Estimates for ideal, clean interfaces

1. hexagonal Ti2GaC (0001)/cubic iron rhodium (100): ML-predicted r2SCAN+rVV10 W_sep 4.27 J m-2
2. Pmmm KAuO2(011) on P-3m1 La2O3(0001): ML-predicted r2SCAN+rVV10 W_sep 0.81 J m-2
3. Pnma YCuS2(001) on I4/mcm AgAuF4(112): ML-predicted r2SCAN+rVV10 W_sep 0.72 J m-2
4. orthorhombic Bi2Al4O9 (100)/cubic indium phosphide (110): ML-predicted r2SCAN+rVV10 W_sep 0.8 J m-2
5. cubic rhodium silicide (111)/cubic Co2MnSi (111): ML-predicted r2SCAN+rVV10 W_sep 4.77 J m-2
6. orthorhombic calcium bromide (110)/tetragonal tellurium dioxide (101): ML-predicted r2SCAN+rVV10 W_sep 0.26 J m-2
7. I41/amd YVO4(100) on P63/mmc Sc2O2S(0001): ML-predicted r2SCAN+rVV10 W_sep 0.93 J m-2
8. cubic nickel (100)/tetragonal MnIr (110): ML-predicted r2SCAN+rVV10 W_sep 4.43 J m-2
9. cubic ZrRh3 (100)/tetragonal Pd4Se (001): ML-predicted r2SCAN+rVV10 W_sep 4.14 J m-2
10. cubic Ni3Ge (111)/rhombohedral Bi4Se3 (0001): ML-predicted r2SCAN+rVV10 W_sep 1.22 J m-2
11. Pm-3m Ti3AlN(100) on Pmmm KAuO2(010): ML-predicted r2SCAN+rVV10 (remark: this method failed a lab check: work of separation) W_sep 0.32 J m-2
12. cubic VTc (110)/cubic silver (100): ML-predicted r2SCAN+rVV10 W_sep 3.06 J m-2
13. tetragonal diplatinum silicide (101)/trigonal CaZn2As2 (0001): ML-predicted r2SCAN+rVV10 (remark: this method failed a lab check: work of separation) W_sep 1.8 J m-2
14. cubic lanthanum (100)/tetragonal Nb3Si (100): ML-predicted r2SCAN+rVV10 W_sep 3.07 J m-2
15. tetragonal Ti5Te4 (110)/cubic lead (110): ML-predicted r2SCAN+rVV10 W_sep 0.59 J m-2
16. tetragonal calcium chromate (100)/hexagonal CaAgP (10-10): ML-predicted r2SCAN+rVV10 W_sep 1.02 J m-2
17. rhombohedral PdCoO2 (0001)/hexagonal barium aluminate (0001): ML-predicted r2SCAN+rVV10 (remark: this method failed a lab check: work of separation) W_sep 2.14 J m-2
18. tetragonal Mn2Au (110)/rhombohedral nickel subsulfide (10-11): ML-predicted r2SCAN+rVV10 W_sep 1.93 J m-2
19. orthorhombic FeAl6 (001)/rhombohedral gallium oxide (10-11): ML-predicted r2SCAN+rVV10 (remark: this method failed a lab check: work of separation) W_sep 2.73 J m-2
20. tetragonal Ti3Ge (110)/cubic palladium diarsenide (110): ML-predicted r2SCAN+rVV10 W_sep 2.7 J m-2
21. cubic PtAl (110)/cubic germanium (110): ML-predicted r2SCAN+rVV10 (remark: this method failed a lab check: work of separation) W_sep 2.51 J m-2
22. P63/mmc Tc(0001) on I41/amd YSi2(101): ML-predicted r2SCAN+rVV10 W_sep 3.75 J m-2
23. tetragonal Hf3Si2 (100)/hexagonal sodium antimonide (10-10): ML-predicted r2SCAN+rVV10 (remark: this method failed a lab check: work of separation) W_sep 1.17 J m-2
24. cubic mercury polonide (100)/cubic Pd13Te3 (100): ML-predicted r2SCAN+rVV10 W_sep 2.14 J m-2